These calculated values have been blurred a little, so none is exact.

Modelling Ga_Ge or Ga_Si at the Si0.75Ge0.25/Si(001) interface (1.69 × 10¹⁴ atoms per square centimeter) (remark: the alloy is an ordered stand-in) with approximate DFT-HSE06, one finds that the E_seg (relative to bulk Si0.75Ge0.25) is -0.02 eV.
In the case of an interstitial F atom at the Si0.5Ge0.5-on-Ge(001) interface (1.55 × 10¹⁴ atoms per square centimeter) (remark: the alloy is an ordered stand-in), the energy change on moving the impurity from bulk germanium to the interface from approximate DFT-r2SCAN is about -0.24 eV.
Question: For Cl as an interstitial at the interface of GaAs on Ge(001) (1.55×10¹⁴ per cm²) (remark: another sort of site lies lower), what is the energy change on moving the impurity from bulk germanium to the interface in approximate DFT-HSE06? Answer: about -0.1 eV.
The approximate DFT-r2SCAN data give the E_seg (relative to bulk AlAs) for the AlAs/GaAs(001) heterojunction with an interfacial Cl interstitial (1.56 × 10¹⁴ atoms per square centimeter) as 0.0 eV.
The approximate DFT-HSE06 number for the energy change on moving the impurity from bulk germanium to the interface of substitutional S on the Ge site at the GaAs/Ge(110) interface (1.46 × 10¹⁴ atoms per square centimeter) (remark: another sort of site lies lower) is -0.52 eV.
Going by approximate DFT-r2SCAN, the E_seg (relative to bulk Si0.5Ge0.5) for Al_Ge or Al_Si at the Si0.5Ge0.5/Si(001) interface (1.69 × 10¹⁴ atoms per square centimeter) (remark: the alloy is an ordered stand-in) should be 0.1 eV.
Checked the approximate DFT-r2SCAN energy change on moving the impurity from bulk silicon to the interface for interstitial chlorine at the interface of silicon grown on (001)-oriented Si0.75Ge0.25 (1.66 × 10¹⁴ atoms per square centimeter) (remark: the alloy is an ordered stand-in) and got about -0.05 eV.
Q: What is the approximate DFT-r2SCAN energy change on moving the impurity from bulk silicon to the interface for interstitial bromine at the interface of silicon grown on (001)-oriented Si0.75Ge0.25 (0.83 × 10¹⁴ atoms per square centimeter) (remark: the alloy is an ordered stand-in)? A: -0.05 eV.
Question: For Al- or Ga-site Mg at the Al0.5Ga0.5As-on-GaAs(001) interface (0.78 × 10¹⁴ atoms per square centimeter), what is the E_seg (relative to bulk Al0.5Ga0.5As) in approximate DFT-r2SCAN? Answer: about -0.1 eV.
As for B_Ge or B_Si at the Si0.5Ge0.5/Si(110) interface (1.19 × 10¹⁴ atoms per square centimeter) (remark: the alloy is an ordered stand-in), the E_seg (relative to bulk Si0.5Ge0.5) with approximate DFT-r2SCAN comes out at 0.0 eV.
The approximate DFT-r2SCAN functional places the energy change on moving the impurity from bulk silicon to the interface for B in place of Ge or Si at the interface of Si on Si0.75Ge0.25(001) (1.66×10¹⁴ per cm²) (remark: the alloy is an ordered stand-in) at about 0.0 eV.
At the approximate DFT-r2SCAN level, the E_seg (relative to bulk InP) for Al- or In-site Sc at the In0.5Al0.5As-on-InP(001) interface (1.43 × 10¹⁴ atoms per square centimeter) is -0.01 eV.
We report the approximate DFT-HSE06 E_seg (relative to bulk In0.5Al0.5P) for the In0.5Al0.5P/In0.5Ga0.5P(001) heterojunction with an interfacial F interstitial (1.55 × 10¹⁴ atoms per square centimeter) as 0.03 eV.
The approximate DFT-r2SCAN energy change on moving the impurity from bulk germanium to the interface for substitutional Zn on the Ge site at the GaAs/Ge(001) interface (0.78 × 10¹⁴ atoms per square centimeter) is -0.8 eV.
This section concerns In in place of Ge or Si at the interface of Ge on Si0.25Ge0.75(001) (1.59×10¹⁴ per cm²) (remark: the alloy is an ordered stand-in), whose E_seg (relative to bulk Si0.25Ge0.75) in approximate DFT-HSE06 is -0.05 eV.
We report the approximate DFT-HSE06 E_seg (relative to bulk In0.5Al0.5P) for an interfacial Sn impurity occupying the Al, Ga or In site in the In0.5Al0.5P-on-In0.5Ga0.5P(001) heterostructure (1.55 × 10¹⁴ atoms per square centimeter) as about 0.05 eV.
If approximate DFT-HSE06 is used for an interfacial Mn impurity occupying the Al, Ga or In site in the In0.5Al0.5P-on-In0.5Ga0.5P(001) heterostructure (1.55 × 10¹⁴ atoms per square centimeter), the resulting E_seg (relative to bulk In0.5Ga0.5P) is 0.03 eV.
